| Crystal | Symmetry | Method | Total integrated IR intensity [km/mol] |
|---|---|---|---|
| Cs₁₁Y₃Te₆S₁₂ | P2₁ | ML-r2SCAN+rVV10 and r2SCAN | 4257 |
| Rb₆Mg₁₂B₆Se₁₄S₂₁ | P1̄ | ML-r²SCAN | 5506 |
| CaMnTeO₆ | P312 | ML-r2SCAN+U and HSE06 | 6668 |
| Y₂BaTiO₆ | R3 | ML-r²SCAN | 11918 |
| ScTeI | P63/m | ML-r²SCAN | 1108 |
| SnAsPS₆ | P2₁ | ML-r2SCAN+rVV10 and r2SCAN | 3094 |
| Ag₃CrO₄Cl | P4̄3m | ML-r²SCAN | 4091 |
| Ba₂Sr₂SeN₂ | Ima2 | ML-r²SCAN | 6109 |
| RaAg₂SiTe₂Se₂ | C2 | ML-r2SCAN+rVV10 and r2SCAN | 1399 |
| In₈SiAg₂HgSe₁₁S₅ | P2₁/c | ML-r²SCAN | 4894 |
| GaSi4C4N | C2 | ML-r2SCAN and PBEsol+U | 11370 |
| PbCo₂(LiAsO₃)₃ | Cm | ML-r2SCAN+U and HSE06 | 10704 |
| Mg₂ZnWN₄ | I4̄2m | ML-r²SCAN | 8064 |
| YScPSe₂S | Pbca | ML-r²SCAN | 2595 |
| Ti2Co2InSb | I-42d | ML-r²SCAN | 4680 |
| RbErS₂ | R3̄m | ML-r2SCAN+rVV10 and r2SCAN | 1347 |
| Ca₂TiON₂ | Cmc2₁ | ML-r²SCAN | 7073 |
| K2B2Te7 | C2/c | ML-r²SCAN | 1698 |
| Ba₄PuFe₄ClO₁₂ | P4/nmm | ML-r2SCAN and PBEsol+U | 21952 |
| YGeMoO₆ | P4₂nm | ML-PBEsol+U | 12370 |
| LaSnMoO₆ | P4₂nm | ML-PBEsol+U | 12079 |
| CaZnO₂ | P3₁21 | ML-r²SCAN | 2219 |
| BaNiP₂O₇ | P1̄ | ML-r2SCAN+U and HSE06 | 7303 |
| LiInMo₃Se₈ | P3m1 | ML-r2SCAN+U | 1408 |